Machine-learning estimates, not calculations

Calculations on a pair made of an indium-for-gallium substitution and a sodium-for-gallium substitution (In(Ga)–Na(Ga)) in wurtzite gallium mononitride with ML-HSE06 yield an E_bind (energy released on pairing) for In(Ga)× + Na(Ga)× -> (In(Ga)-Na(Ga))× of 0.04 eV.